Surrogate-model predictions

estimated HSE06 gives Al-site Hf paired with the Cu interstitial in alpha-aluminum oxide a binding energy (positive if they attract) (Hf_Al(+1) + Cu_i(+1) → Hf_Al–Cu_i(+2)) of -0.07 eV.

ML-predicted HSE06 predicts that N-site F paired with Ga-site Na in gallium nitride (GaN) has a binding energy (positive if they attract) (F_N(+2) + Na_Ga(-1) → F_N–Na_Ga(+1)) of 2.21 eV.

ML-estimated HSE06 predicts that Ga-site Ca paired with the Cl interstitial in beta-gallium(III) oxide has a binding energy (positive if they attract) (between neutral defects) of 2.86 eV.

surrogate HSE06 gives Zr-site Ba paired with the F interstitial in monoclinic zirconium dioxide a binding energy (positive if they attract) (Ba_Zr(0) + F_i(0) → Ba_Zr–F_i(0)) of 1.53 eV.

estimated HSE06 gives Si on C's site next to interstitial Fe in 4H-SiC [P63mc] a binding energy (positive if they attract) (Fermi level at the valence band's top) of 0.96 eV.

ML-predicted HSE06 gives La-site Ni paired with the La vacancy in hexagonal lanthana a binding energy (positive if they attract) (Ni_La(0) + v_La(-1) → Ni_La–v_La(-1)) of 0.66 eV.

ML-HSE06 gives Al-site Lu paired with the O vacancy in rhombohedral LAO [R-3c] a binding energy (positive if they attract) (Fermi level at the valence band's top) of 0.07 eV.

ML-HSE06 gives the Cr interstitial paired with the Cu interstitial in zinc telluride (ZnTe) a binding energy (positive if they attract) (Cr_i(+1) + Cu_i(+1) → Cr_i–Cu_i(+2)) of -0.08 eV.

ML-HSE06 gives Be-site Cd paired with Be-site Sb in wurtzite beryllium oxide [P6_3mc] a binding energy (positive if they attract) (between neutral defects) of 0.36 eV.

ML-estimated HSE06 gives In-site Al paired with interstitial O in IGZO (InGaZnO4) [P2/m] (alloy with ordered site occupancy) a binding energy (positive if they attract) (Fermi level at the conduction band's bottom) of 0.21 eV.

surrogate HSE06 gives Se-site C paired with Se-site Cl in 2H-tungsten diselenide a binding energy (positive if they attract) (between neutral defects) of 1.4 eV.

ML-HSE06 gives Cl on N's site next to Si on N's site in h-BN [P63/mmc] a binding energy (positive if they attract) (Cl_N(0) + Si_N(-1) → Cl_N–Si_N(-1)) of 0.85 eV.

estimated HSE06 gives Ge-site As paired with the Si vacancy in zinc blende SiGe (alloy with ordered site occupancy) a binding energy (positive if they attract) (Fermi level at the valence band's top) of 0.58 eV.

ML-estimated HSE06 predicts that O-site C paired with Mg-site Ga in magnesium oxide (MgO) has a binding energy (positive if they attract) (C_O(+4) + Ga_Mg(+1) → C_O–Ga_Mg(+5)) of -1.01 eV.

ML-estimated HSE06 predicts that As-site Se paired with the Cu interstitial in gallium arsenide (GaAs) has a binding energy (positive if they attract) (between neutral defects) of 0.58 eV.

ML-estimated HSE06 gives Hf-site Ca paired with Hf-site Y in o-hafnia [Pca2_1] a binding energy (positive if they attract) (Fermi level at the conduction band's bottom) of -0.3 eV.

estimated HSE06 gives the Cu interstitial paired with the Mn interstitial in silicon (Si) a binding energy (positive if they attract) (Cu_i(0) + Mn_i(0) → Cu_i–Mn_i(0)) of 0.87 eV.

ML-estimated HSE06 predicts that O-site F paired with Zr-site In in HZO (HfZrO4) [Pc] (alloy with ordered site occupancy) has a binding energy (positive if they attract) (between neutral defects) of 5.02 eV.

ML-predicted HSE06 predicts that the O vacancy paired with the N interstitial in α-quartz silica has a binding energy (positive if they attract) (Fermi level at the conduction band's bottom) of 0.72 eV.

ML-HSE06 predicts that Al-site Nb paired with the Ni interstitial in aluminum nitride (AlN) has a binding energy (positive if they attract) (between neutral defects) of 0.76 eV.

ML-estimated HSE06 predicts that Si-site Fe paired with Si-site Zn in beta-silicon nitride has a binding energy (positive if they attract) (between neutral defects) of 0.79 eV.

ML-estimated HSE06 gives Si-site Al paired with N-site F in disilicon dinitride oxide (Si2N2O) [Cmc2_1] a binding energy (positive if they attract) (Fermi level at the conduction band's bottom) of -1.03 eV.

surrogate HSE06 predicts that Si-site Re paired with Zr-site W in zircon-type ZrSiO4 has a binding energy (positive if they attract) (Fermi level at the valence band's top) of -1.75 eV.

surrogate HSE06 predicts that Ti-site In paired with the Ti vacancy in anatase titanium dioxide [I4_1/amd] has a binding energy (positive if they attract) (In_Ti(+1) + v_Ti(0) → In_Ti–v_Ti(+1)) of 0.83 eV.

ML-estimated HSE06 gives an Al substitutional paired with a Zn substitutional in germanium (Ge) a binding energy (positive if they attract) (between neutral defects) of -0.13 eV.

ML-estimated HSE06 predicts that I on O's site next to In on Y's site in cubic Y2O3 [Ia-3] has a binding energy (positive if they attract) (I_O(-1) + In_Y(-2) → I_O–In_Y(-3)) of 0.62 eV.

surrogate HSE06 predicts that Ga-site Ti paired with Ga-site Zn in gallium antimonide (GaSb) has a binding energy (positive if they attract) (Fermi level at the conduction band's bottom) of 0.24 eV.